In place of calculations or measurements, all entries below give a machine-learned model's estimate of what the named method would yield. Some random noise has been added.

Checked the estimated HSE06 total neutral-cluster binding energy for a monovacancy with one Be and three Sn substituted in its first shell in Si-I and got 4.61 eV.
In estimated HSE06, the interstitial-to-cluster binding energy associated with the vacancy-dopant cluster S3V in Ge after capturing a single O interstitial (remark: all defects neutral) is 1.3 eV.
We consider interstitial Nb at the junction of Ag and SiGe (001) (remark: an idealized interface), for which the estimated r2SCAN interface segregation energy (lowest-energy interface site minus semiconductor bulk site) is about -0.75 eV.
If estimated r2SCAN is used for the Sn (100)/SnO<sub>2</sub> (101) (rutile structure) stack with 1.0e15 atoms/cm² of S between the layers (remark: not checked against measurements), the resulting work of adhesion (energy per area to part the interface into relaxed surfaces, leaving the impurity where the energy is lower) is 0.6 J/m2.
Based on estimated r2SCAN, the interfacial segregation energy (energy at the preferred interface site, taking the semiconductor interior as zero) for one Co atom in an interstitial position at the junction of Ni and SiGe (110) (remark: an idealized interface) is estimated at -1.8 eV.
Here the relaxed adhesion energy (work per area to split the interface, minimized over which surface keeps the impurity) for Ta-terminated TaB<sub>2</sub> (0001) (aluminium diboride structure) covered first with a sheet density of 1.0e15 Cl atoms per cm² and then with Ag (111) (remark: this method has passed no lab check, and failed one on pairs that react) is given by estimated r2SCAN+rVV10 as 0.7 J/m2.
The estimated r2SCAN+rVV10 number for the film-substrate work of separation (including relaxation, with the impurity remaining on the surface where it is more stable) of VSi<sub>2</sub> (11-21) (C40 structure) covered first with 11.4 atoms/nm² of S and then with Ag (111) (remark: this method has passed no lab check, and failed one on pairs that react) is 0.82 J/m2.
For a system consisting of a Ga–Li defect pair (Ga_Ce–Li_Ce) in fluorite CeO2, the estimated HSE06 E_b for neutral pair from neutral constituents (energy released on pairing) is about 0.1 eV.
With estimated HSE06, the complex binding energy for neutral pair from neutral constituents (positive if bound) for the complex formed by Al at a substitutional site and Nb at a substitutional site in diamond cubic silicon (Fd-3m, cubic) is 0.87 eV.
In the case of a single Ag interstitial at the Si (110) face beneath a layer of ZrGa (remark: an idealized interface), the interface segregation energy (referenced to the dopant inside the semiconductor, negative if the best interface site attracts it) from estimated r2SCAN is about -1.82 eV.
What does estimated r2SCAN give for the segregation energy per atom (most stable interface position minus a position inside the semiconductor) of one Te atom in place of a host Si atom at the junction of a-Ta<sub>0.7</sub>Ga<sub>0.3</sub>O<sub>2.2</sub> and Si (001) (remark: an idealized interface; a learned potential made the glass)? -0.55 eV.
When Y on Ge's site next to interstitial Al in diamond-cubic Ge (Fd-3m) is treated with estimated HSE06, the binding energy (neutral pair from neutral constituents, > 0 is attractive) is 3.31 eV.
For the pairing energy for neutral defects (positive if bound) for Y<sub>Hf</sub>–Co<sub>i</sub> in monoclinic ordered Hf<sub>0.5</sub>Zr<sub>0.5</sub>O<sub>2</sub> (Pc, alloy with ordered site occupancy), the estimated HSE06 value is about 4.8 eV.
Within the estimated HSE06 approximation, the binding energy (positive if they attract) (between neutral defects) for a missing tin atom complexed with a substitutional zirconium impurity at the tin site (v(Sn)–Zr(Sn)) in cassiterite (tin dioxide) takes the value -0.1 eV.
For the Li-Y pair (Li_Mo–Y_Mo) in molybdenite (MoS2) (P63/mmc, no. 194), the binding energy (positive = bound) for neutral defects expected from estimated HSE06 is 0.4 eV.
Our estimated r2SCAN+rVV10 estimate of the interfacial work of separation for Ir (111) in contact with TaN (001) (rock salt structure) across an interface containing Zr impurities at 5.2e14 cm⁻² (remark: this method has passed no lab check, and failed one on pairs that react) is 2.5 J/m2.
Estimated binding energy (positive if they attract) (between neutral defects) for $\mathrm{Fe_{i}}$–$\mathrm{Pd_{i}}$ in zincblende boron arsenide (estimated HSE06): 1.3 eV.
